# Properties predicted by machine learning for possibly hypothetical materials (not simulated directly)

## orthorhombic CsTlP2S6 (100) (Pmmn, no. 59)
ML-DFT-r2SCAN results
valence band maximum below the vacuum level: 5.64 eV

## Nb3In/c-BN (001)
ML-DFT-r2SCAN results
interface energy: 3.44 J/m2

## In0.4375Ga0.5625As/In0.25Al0.1875Ga0.5625As0.875Sb0.125 heterojunction grown on InP(110)
ML-HSE06 + SOC results
remark: this method failed a lab check
CBO (second layer − the first layer): 0.25 eV

## Ta2Se3 (10-1) [P2_1/m]/PbTe (100) [Fm-3m] interface
ML-r²SCAN+rVV10 with HSE06 band edges results
remark: this method failed a lab check
Ec − EF at the interface: 0.07 eV

## La4Ni3Rh (Pmm2)
ML-DFT-r2SCAN results
plasma frequency: 3.97 eV

## a-Al0.5Ru0.5O1.5N0.17 in contact with 4H-SiC
ML-r²SCAN with hybrid band edges results
remark: a learned potential made the glass; this method failed a lab check
electron injection barrier: -0.14 eV

## Li2Mn6V2Rh3S22 (Pnnm)
ML-r²SCAN+rVV10 results
plasma frequency: 0.93 eV

## rhombohedral KZn4AsP2 (0001) (R-3m, no. 166), from the bulk band edges
ML-DFT-HSE06 results
valence band maximum below the vacuum level: 1.73 eV